Output of a DFT surrogate for known or invented materials.

Task: estimate the ML-r2SCAN result for orthorhombic CoPS (010) (Pca2₁, #29).
Answer: ionization potential 5.66 eV

Task: estimate the ML-r2SCAN result for the (001) surface of RbMgBi (P4/nmm).
Answer: ionization potential 2.11 eV

Task: estimate the ML-r2SCAN result for the (100) surface of Ge2ClH3 (P213).
Answer: ionization potential 6.10 eV

Task: estimate the ML-r2SCAN result for the (1-10) surface of Ge2IrAuCN2 (P-1).
Answer: ionization potential 5.04 eV